Estimates, from a fitted model

Columns: ML-estimated average atomic volume [Å³]; ML-estimated coefficient of linear thermal expansion [10⁻⁶/K]
AgH₂ClO, 13.7 26.1
MoNbCsO₆, 16.5 12.8
ZrTl₂I₆O₁₈, 16.4 26.3
ErPdIn5, 23 16.9
Nd0.97Ce0.03Mg5Ni, 22 18.5
Yb₀.₈Er₀.₂Mo₀.₉₉O₀.₀₀₆ [Fm3̄m], 22 11.0
Co₉K₇SbSe₁₄, 24 23.7
Ti₂Na₂BaO₆, 13.5 13.3